ML estimates for known or invented materials.

Calculations on TaRuO4 in P2_12_12 (T/K = 300) with ML-r2SCAN+U yield a phononic thermal diffusivity of 4.2 mm²/s.

Calculations on CrLa3O6 in R-3 (T/K = 300) with ML-r2SCAN+U yield a phononic thermal diffusivity of 2.67 mm²/s.